Approximate values from a learned model for known or invented materials:

We ran ML-HSE06 + SOC on InP/In0.8125Al0.1875As on Zn0.375Cd0.625Se(001) (remark: this method failed a lab check) and found that its valence band offset (InP relative to In0.8125Al0.1875As) is -0.39 eV. We ran ML-HSE06 + SOC on In0.5Al0.5As/In0.125Al0.6875Ga0.1875As0.4375Sb0.5625 on In0.75Al0.25As(001) (remark: this method failed a lab check) and found that its valence band offset (In0.5Al0.5As relative to In0.125Al0.6875Ga0.1875As0.4375Sb0.5625) is -0.35 eV. When In0.4375Ga0.5625As0.9375Sb0.0625/GaAs0.0625Sb0.9375 on InSb(001) is calculated with ML-HSE06 + SOC (remark: this method failed a lab check), the valence band offset (In0.4375Ga0.5625As0.9375Sb0.0625 relative to GaAs0.0625Sb0.9375) is -0.18 eV. When the Zn0.25Cd0.75S0.5Te0.5/GaAs1−xSbx (x = 0.4375) heterojunction grown on GaSb(001) is calculated with ML-HSE06 + SOC (remark: this method failed a lab check), the valence band offset (Zn0.25Cd0.75S0.5Te0.5 relative to GaAs0.5625Sb0.4375) is -0.93 eV. We ran ML-HSE06 + SOC on Hg0.5625Zn0.3125Mg0.125Se/ZnS0.5625Te0.4375 on ZnSe(001) (remark: this method failed a lab check) and found that its valence band offset (Hg0.5625Zn0.3125Mg0.125Se relative to ZnS0.5625Te0.4375) is -0.08 eV. When the Si1−xGex (x = 0.96875)/In0.1875Al0.6875Ga0.125As heterojunction grown on GaAs(001) is calculated with ML-HSE06 + SOC (remark: this method failed a lab check), the valence band offset (Si0.03125Ge0.96875 relative to In0.1875Al0.6875Ga0.125As) is 0.90 eV. We ran ML-HSE06 + SOC on the Si1−xGex (x = 0.90625)/Si1−xGex (x = 0.59375) heterojunction grown on Ge(110) (remark: this method failed a lab check) and found that its valence band offset (Si0.09375Ge0.90625 relative to Si0.40625Ge0.59375) is 0.20 eV. We ran ML-HSE06 + SOC on the InxGa1−xSb (x = 0.125)/zinc selenide heterojunction grown on InAs(110) (remark: this method failed a lab check) and found that its valence band offset (In0.125Ga0.875Sb relative to ZnSe) is 1.37 eV. When Zn0.3125Mg0.6875S0.9375Te0.0625/GaAs on GaAs(001) is calculated with ML-HSE06 + SOC (remark: this method failed a lab check), the valence band offset (Zn0.3125Mg0.6875S0.9375Te0.0625 relative to GaAs) is -1.61 eV. We ran ML-HSE06 + SOC on the indium antimonide/In0.5625Ga0.4375As0.9375Sb0.0625 heterojunction grown on InP(110) (remark: this method failed a lab check) and found that its valence band offset (InSb relative to In0.5625Ga0.4375As0.9375Sb0.0625) is 1.11 eV. When the In0.5625Al0.3125Ga0.125P/gallium arsenide heterojunction grown on InP(001) is calculated with ML-HSE06 + SOC (remark: this method failed a lab check), the valence band offset (In0.5625Al0.3125Ga0.125P relative to GaAs) is -0.62 eV. When the ZnxCd1−xSe (x = 0.4375)/Cd0.25Mg0.75S0.3125Se0.6875 heterojunction grown on In0.5625Al0.4375As(001) is calculated with ML-HSE06 + SOC (remark: this method failed a lab check), the valence band offset (Zn0.4375Cd0.5625Se relative to Cd0.25Mg0.75S0.3125Se0.6875) is 0.70 eV. We ran ML-HSE06 + SOC on the aluminum arsenide/GaAs1−xSbx (x = 0.5625) heterojunction grown on Al0.5Ga0.5As0.25Sb0.75(001) (remark: this method failed a lab check) and found that its valence band offset (AlAs relative to GaAs0.4375Sb0.5625) is -0.77 eV. When the gallium antimonide/In0.625Al0.375As0.6875Sb0.3125 heterojunction grown on InP(001) is calculated with ML-HSE06 + SOC (remark: this method failed a lab check), the valence band offset (GaSb relative to In0.625Al0.375As0.6875Sb0.3125) is 0.58 eV. We ran ML-HSE06 + SOC on the GaAs1−xSbx (x = 0.9375)/GaP1−xSbx (x = 0.6875) heterojunction grown on InP(001) (remark: this method failed a lab check) and found that its valence band offset (GaAs0.0625Sb0.9375 relative to GaP0.3125Sb0.6875) is 0.32 eV. We ran ML-HSE06 + SOC on Al0.875Ga0.125As0.1875Sb0.8125/In0.5Al0.5As on GaSb(001) (remark: this method failed a lab check) and found that its valence band offset (Al0.875Ga0.125As0.1875Sb0.8125 relative to In0.5Al0.5As) is 0.28 eV. We ran ML-HSE06 + SOC on the Si1−xGex (x = 0.03125)/ZnSe1−xTex (x = 0.3125) heterojunction grown on Si0.46875Ge0.53125(001) (remark: this method failed a lab check) and found that its valence band offset (Si0.96875Ge0.03125 relative to ZnSe0.6875Te0.3125) is 0.11 eV. When Al0.6875Ga0.3125As0.4375P0.1875Sb0.375/Al0.8125Ga0.1875P on GaP(001) is calculated with ML-HSE06 + SOC (remark: this method failed a lab check), the valence band offset (Al0.6875Ga0.3125As0.4375P0.1875Sb0.375 relative to Al0.8125Ga0.1875P) is 1.41 eV. We ran ML-HSE06 + SOC on the Al0.0625Ga0.9375As0.375P0.625/HgxCd1−xS (x = 0.375) heterojunction grown on MgS0.8125Te0.1875(001) (remark: this method failed a lab check) and found that its valence band offset (Al0.0625Ga0.9375As0.375P0.625 relative to Hg0.375Cd0.625S) is 0.86 eV. When the InxGa1−xSb (x = 0.1875)/HgxCd1−xSe (x = 0.5) heterojunction grown on InSb(001) is calculated with ML-HSE06 + SOC (remark: this method failed a lab check), the valence band offset (In0.1875Ga0.8125Sb relative to Hg0.5Cd0.5Se) is 0.79 eV. When ZnS0.4375Se0.5625/AlAs0.1875P0.8125 on Ge(110) is calculated with ML-HSE06 + SOC (remark: this method failed a lab check), the valence band offset (ZnS0.4375Se0.5625 relative to AlAs0.1875P0.8125) is -0.43 eV. When the AlxGa1−xSb (x = 0.1875)/InAs1−xPx (x = 0.125) heterojunction grown on GaSb(110) is calculated with ML-HSE06 + SOC (remark: this method failed a lab check), the valence band offset (Al0.1875Ga0.8125Sb relative to InAs0.875P0.125) is 0.57 eV. We ran ML-HSE06 + SOC on the gallium arsenide/GaAs1−xSbx (x = 0.5) heterojunction grown on GaAs(001) (remark: this method failed a lab check) and found that its valence band offset (GaAs relative to GaAs0.5Sb0.5) is -0.65 eV. We ran ML-HSE06 + SOC on the In0.75Ga0.25As0.6875P0.3125/InxAl1−xAs (x = 0.4375) heterojunction grown on InP(001) (remark: this method failed a lab check) and found that its valence band offset (In0.75Ga0.25As0.6875P0.3125 relative to In0.4375Al0.5625As) is 0.19 eV.